Approximate values from a learned model (not calculations)

When Rh(001) in contact with YVO4(100) is calculated with ML-r2SCAN+rVV10 (remark: this method failed a lab check), the contact angle is 129 degrees.